Machine-learning estimates for known or invented materials (not calculations)

Formula; Space group; System; Method; Remark; Result
KRbB2Cl8; R-3; -; ML-r²SCAN+rVV10; -; hole mass 10 m_0
a-Pb-Ge-S (28 at.% Ge and 20 at.% S, balance Pb); -; -; ML-hybrid DFT (HSE06); a learned potential made the glass; predicted band gap E_g excluding band-tail states 1.6 eV
trigonal ordered Ge0.75Si0.25O2; P3_221; Al-for-Si substitution, in the growth environment that most promotes this defect; ML-r²SCAN with HSE06 band edges; further charges may be stable; formation energy with the Fermi level at midgap 1.2 eV
(100)-oriented orthorhombic barium monogermanide surface; P2_12_12_1; -; ML-DFT (r2SCAN); -; surface formation energy 0.5 J m⁻²
Al0.5Ga0.5As0.5Sb0.5/In0.6875Al0.3125As on GaSb(001); -; -; ML-HSE06+SOC; this method failed a lab check; hole barrier from Al0.5Ga0.5As0.5Sb0.5 into In0.6875Al0.3125As 0.3 eV
orthorhombic Zr6CuZn; F222; -; ML-PBEsol+SOC; -; electrical resistivity at 300 K 105 μΩ cm
amorphous Zr62Lu38 oxynitride with 32% N; -; -; ML-r²SCAN+rVV10; a learned potential made the glass; tensile modulus 135 GPa
orthorhombic Ba5Sb4; Cmce; O-for-Sb substitution; ML-r²SCAN+rVV10 with HSE06 band edges; further charges may be stable; (+1/0) level relative to the valence band maximum 0.3 eV
monoclinic CsRb12Sc2ZnSb7; P2_1/m; -; ML-r²SCAN+rVV10; -; bulk modulus B_0 16 GPa
(110)-oriented monoclinic ZnNiGa surface; Pm; -; ML-RPBE; -; E_ads(H) from RPBE -0.2 eV
(0001)-oriented trigonal MgAlGaTe4 surface; P-3m1; -; ML-r²SCAN+rVV10; -; valence band maximum below the vacuum level 4.9 eV
orthorhombic sodium hexafluorogallate; Pbam; -; ML-DFT (r2SCAN); without LO-TO splitting; highest-frequency Γ mode without LO–TO splitting 549 cm-1